All results below come from a machine-learned surrogate that estimates what the named method would give; none is a calculation or measurement. Some random noise has been added.

Based on ML-HSE06, the binding energy (cost of moving the two defects far apart, all species neutral) for a defect pair in CdTe with P substituting for Cd next to Si at a site normally held by Te is estimated at about 2.44 eV.
At the ML-HSE06 level, the binding energy (energy released when two neutral defects form a neutral pair) for interstitial Pt taken up by a vacancy left by a missing Y atom in bixbyite Y2O3 is about 8.4 eV.
ML-r2SCAN+rVV10 puts the relaxed work of separation (cost per unit area of detaching the film, with the impurity on the more favourable face) for the Pt(111)/corundum-type Al2O3(0001) junction incorporating Cl at 0.62 monolayer coverage (remark: this method failed a lab check: a work of adhesion's change between two substrates) at 0.80 J/m².
With the ML-HSE06 functional, the neutral complex binding energy for Y substituting for Ga immediately neighbouring W at an interstitial site in GaSb (F-43m) works out to 0.76 eV.
Next is the 1NN complex of the Br-on-N substitution with an extra Hf atom between lattice sites in Si3N4 (P63/m) (remark: all defects neutral), where ML-HSE06 puts the defect-defect binding energy at about -0.70 eV.
Applied to the first-neighbour pair formed by substitutional Ba on the Si site and the F_Si substitutional defect in SiGe, ordered as zinc blende (the real alloy is random), ML-HSE06 gives the pairing energy (isolated neutral defects minus neutral pair, positive if bound) as 2.9 eV.
In the ML-r2SCAN description of the Cu_i defect at the plane of contact between amorphous La0.6Sc0.4O1.5 and SiGe(001) (remark: an idealized interface; a learned potential made the glass), the segregation energy (dopant energy at the best interface site minus that inside the semiconductor) is -0.7 eV.
Note that the ML-HSE06 binding energy (separated minus paired, all defects neutral) for a pair of adjacent defects in La2O3 comprising interstitial Cl and P occupying one La site is 4.2 eV.
Property: pair binding energy (neutral charge states, negative if unbound); system: Ge (Fd-3m) with one N atom in place of a host Ge atom sitting right next to one P atom in place of a host Ge atom; ML-HSE06 value: 1.5 eV.
When Ge (Fd-3m) containing an extra Na atom between lattice sites attached to a dopant-vacancy complex of composition BiV is treated with ML-HSE06, the trapping energy (energy released when the neutral cluster binds one more neutral interstitial) is 1.7 eV.
Question: For an extra Cl atom between lattice sites adjacent to the Co_Si substitutional defect in Si (Fd-3m), what is the defect-pair binding energy (all species neutral, positive for attraction) in ML-HSE06? Answer: 1.22 eV.
We consider SiGe, ordered as zinc blende (the real alloy is random) containing the H-on-Ge substitution and a single Li atom replacing Si as nearest neighbours, for which the ML-HSE06 complex binding energy (sum of the two neutral formation energies minus that of the neutral pair) is about 2.14 eV.
Checked the ML-r2SCAN+rVV10 work of separation after relaxation for an overlayer of Bi(0001) on Al-ended 211 MAX-type V2AlC(0001) with 2.00 ML of N at the buried interface (remark: this method has passed no lab check, and failed one on pairs that react) and got 0.3 J/m2.
Based on ML-r2SCAN, the interface segregation energy (referenced to the dopant inside the semiconductor, negative if the best interface site attracts it) for an interface between Pd and Ge(001) containing interstitial Ta (remark: an idealized interface) is estimated at about -3.0 eV.
Based on ML-r2SCAN, the dopant segregation energy (best interface site relative to the semiconductor interior, negative if the interface is preferred) for Ru at an interstitial site in the interfacial region of ScGe/Si(110) (remark: an idealized interface) is estimated at about -3.3 eV.
ML-HSE06 | S occupying one Se site immediately neighbouring Sb substituting for Se in monolayer WSe2 | binding energy (neutral pair relative to its separate neutral parts, positive if bound) | 0.5 eV
Evaluating the pair dissociation energy (energy needed to split the neutral pair into isolated neutral defects) for a single Br atom replacing As and H on the As sublattice side by side in zinc-blende BAs with ML-HSE06 gives 1.5 eV.
In ML-HSE06, the neutral binding energy (referenced to the two isolated neutral defects, positive if pairing is favoured) associated with substitutional Hf on the Ge site with B substituting for Si as its nearest neighbour in SiGe (F-43m) is 0.8 eV.
